| Compound | Space group | Theory | Result |
|---|---|---|---|
| Ba2SnO2Se2 | P21 | ML-DFT (r2SCAN) | Debye temperature 217 K |
| CeIr6La6Nb2Si5 | P-3m1, #164 | ML-DFT (r2SCAN) | longitudinal sound speed 4.15 km/s |